These calculated values have been blurred a little, so none is exact

## cubic GaAs, Se on As's site next to Si on Ga's site
approximate HSE06 results
binding energy, neutral complex from neutral partners: -0.36 eV

## BN (P63/mmc), As_int in the -1 charge state, hexagonal
approximate r2SCAN results
diffusion barrier (within the (0 0 1) plane): 0.72 eV

## β-Ga2O3 (C2/m), germanium at a gallium site paired with titanium replacing a gallium atom
approximate HSE06 results
reaction energy gain for Ge_Ga(+1) + Ti_Ga(+1) → Ge_Ga–Ti_Ga(+2): -0.24 eV

## CaF2 (Fm-3m), interstitial F next to interstitial F
approximate HSE06 results
binding energy (positive if they attract) (F_i(-1) + F_i(-1) → F_i–F_i(-2)): -0.33 eV

## monoclinic HfO2 (P21/c), one Nb atom in place of a host Hf atom paired with a vacant O site at nearest-neighbour distance
approximate HSE06 results
+1/0 thermodynamic level below the CBM: 1.55 eV

## La2O3 (P-3m1), migration of interstitial Ge, hexagonal, charge +4
approximate r2SCAN results
remark: The lowest form's or the saddle's largest moves, in the smaller cell and then in HSE06, add up to over 0.8 Å, so HSE06's value is less sure
kinetic barrier to long-range diffusion (within the (0 0 1) plane): 1.68 eV

## wurtzite AlN (P63mc), nearest-neighbour pair of Zn on the Al sublattice and substitutional Ti on the Al site
approximate HSE06 results
reaction energy gain for Ti_Al(0) + Zn_Al(-1) → Ti_Al–Zn_Al(-1): 0.22 eV

## germanium, complex of substitutional Al on the Ge sublattice and a F interstitial
approximate HSE06 results
defect-pair binding energy for Al_Ge(-1) + F_i(+1) → Al_Ge–F_i(0): 1.36 eV

## diamond cubic Si (Fd-3m), N at a site normally held by Si immediately neighbouring N on the Si sublattice
approximate HSE06 results
pair binding energy (N_Si(0) + N_Si(0) → N_Si–N_Si(0)): 2.61 eV

## ZnTe (F-43m), F migration by the interstitial mechanism, zinc-blende, charge -1
approximate r2SCAN results
energy barrier for diffusion (excluding formation) (in all three dimensions): 1.1 eV

## HfSiO4 (I41/amd), Sn in interstitial configuration, q = +4, zircon-type
approximate r2SCAN results
migration enthalpy (along [0 0 1]): 1.88 eV

## diamond, Al_C-Be_C pair
approximate HSE06 results
pair binding energy (Al_C(0) + Be_C(0) → Al_C–Be_C(0)): 5.21 eV

## corundum (Al2O3), Ge atom occupying an Al site paired with an O interstitial
approximate HSE06 results
binding energy (positive if they attract) (Ge_Al(-1) + O_i(-2) → Ge_Al–O_i(-3)): 0.46 eV

## β-Si3N4 (P63/m), Hf_Si-Hf_Si complex
approximate HSE06 results
energy lowering upon pairing, Hf_Si(0) + Hf_Si(0) → Hf_Si–Hf_Si(0): -0.34 eV

## HfZrO4 (Pc), nearest-neighbour configuration of La on the Hf sublattice and the Ti-on-Hf substitution, an ordered alloy
approximate HSE06 results
remark: the host may rearrange around La_Hf–Ti_Hf(+2); the host may rearrange around La_Hf(+1)
energy lowering upon pairing, La_Hf(+1) + Ti_Hf(+1) → La_Hf–Ti_Hf(+2): 0.33 eV

## wurtzite GaN (P63mc), one Mg atom in place of a host Ga atom adjacent to Si at a site normally held by Ga
approximate HSE06 results
complex binding energy with E_F at mid-gap: 0.26 eV

## SnO2 (P42/mnm), Ti migration by the vacancy mechanism, rutile, on Sn's site, paired with a vacancy of Sn, charge -4
approximate r2SCAN results
long-range migration barrier (along [0 0 1]): 3.01 eV

## 2H-MoS2, Cl on S's site next to interstitial H
approximate HSE06 results
energy gain upon Cl_S(0) + H_i(-1) → Cl_S–H_i(-1): 0.87 eV

## α-quartz SiO2, C on Si's site next to N on O's site
approximate HSE06 results
0/-1 charge-state transition energy above the VBM: 4.24 eV

## cubic Y2O3 (Ia-3), vacant Y site next to a H interstitial
approximate HSE06 results
binding energy with pair and constituents neutral: 5.03 eV

## zinc-blende GaP, single O atom replacing P with the Cd-on-Ga substitution as its nearest neighbour
approximate HSE06 results
Fermi-level-dependent binding energy at the valence band's top: 1.1 eV

## SiC, F_i, q = -1, 4H
approximate r2SCAN results
energy barrier for diffusion (excluding formation) (within the (0 0 1) plane): 2.61 eV